{"compound": "FrRhF₄", "space_group": "No. 15", "method": "ML-r2SCAN+rVV10", "remark": "without LO-TO splitting", "maximum zone-center phonon frequency (no LO-TO splitting) [1/cm]": 560}
{"compound": "Y5Si3 on Cd2SeTe(110)", "method": "ML-r2SCAN meta-GGA", "specific interface energy γi [J/m2]": -1.20}
{"compound": "CoGeO₂", "space_group": "No. 1", "method": "ML-r2SCAN+U", "shear modulus G [GPa]": 27.6}
{"compound": "YNi₃/Ga₂AsP(001) contact", "method": "ML-r2SCAN with HSE06 band edges", "remark": "this method failed a lab check", "barrier height ΦBn [eV]": 0.75}
{"compound": "Ca₅Au₃/diamond(110) contact", "method": "ML-r2SCAN meta-GGA", "specific interface energy γi [J/m2]": 3.97}
{"compound": "Tl4Ru2OCl10", "space_group": "I4/mmm", "system": "Ru and O on each other's sites, charge: 0", "method": "ML-r2SCAN+rVV10", "formation energy of a close antisite pair [eV]": 3.90}
{"compound": "PtP2Se6", "space_group": "Pmna", "system": "interstitial Se", "method": "ML-r2SCAN with HSE06 band edges", "remark": "further charges may be stable", "(0/-1) thermodynamic transition level above the valence band edge [eV]": 1.49}
{"compound": "MnGeTeO₆", "space_group": "No. 4", "method": "ML-r2SCAN+U", "valence-band hole effective mass [m_e]": 10.5}